Estimated by a model fitted to DFT

Crystal, Functional, Remark, Ideal work of separation [J/m^2]
Sr(111) coating on ζ-Fe2N-type Mo₂C(101), ML-predicted r²SCAN+rVV10, "this method has passed no lab check, and failed one on pairs that react", 2.16
fcc Cu(111) deposited on tetragonal Cs₂HgO₂(101), ML-predicted r²SCAN+rVV10, this method failed a lab check: work of separation, 0.35